crystal & symmetry & method & resistivity times mean free path [×10⁻¹⁶ Ω m²] \\
\hline
Ni2Rh3 & C2/m & ML-r2SCAN & 7.1 \\